K2Nb2Se5 [Cmce] by ML-r2SCAN+rVV10 → estimated energy band gap 0.31 eV
Ba2ZrSiO6 [Fm-3m], Si on Zr's site by ML-DD-RSH-CAM (remark: further charges may be stable) → ε(0/-) − E_v 5.24 eV
NiMo7 [Immm], (114) surface by ML-r2SCAN meta-GGA → work function 4.49 eV
F-43m ZnSe(100) on Fd-3m ZnGa2O4(100) by ML-r2SCAN+rVV10 (remark: this method failed a lab check) → ideal work of separation 1.90 J/m2
Au2GaSb3 [R-3], (10-11) face by ML-r2SCAN meta-GGA → r²SCAN adsorption energy of S -0.20 eV
HgxCd1−xTe (x = 0.5)/HgxZn1−xTe (x = 0.6875) (substrate: CdTe(001)) by ML-HSE06 + SOC (remark: this method failed a lab check) → CBO (Hg0.6875Zn0.3125Te relative to Hg0.5Cd0.5Te) -0.13 eV
KPt2W2N5 [R-3m] by ML-r2SCAN meta-GGA → rigidity modulus 80 GPa
SnP3/Ga2AsSb(110) Schottky junction by ML-r2SCAN meta-GGA → areal energy density of the interface 0.49 J/m2
Sc6SeO12 [R-3], antisite Sc on the Se sublattice (Sc_Se), at the defect's most favorable μ limit by ML-r2SCAN with HSE06 band edges (remark: further charges may be stable) → ΔH_f (E_F = E_VBM + E_g/2) 1.81 eV
Sr4Ta2WO12 [R3m] by ML-r2SCAN meta-GGA → ion-clamped dielectric constant 4.38
a-SiO2/a-HfO2 (oxide layer: 75% Pr + 25% Y) by ML-r2SCAN meta-GGA (remark: a learned potential made the glass; this method failed a lab check; the HfO2 is largely crystalline) → threshold voltage shift -0.572 V
Ta8Ti7V8Cu8Ir [P4mm] by ML-r2SCAN meta-GGA → estimated energy band gap 0.00 eV